# Values estimated by a neural network for possibly hypothetical materials

Ag2AlO(BO3) in Pna2_1
functional: ML-r2SCAN shifted to the HSE06 gap
refractive index at long wavelengths: 1.83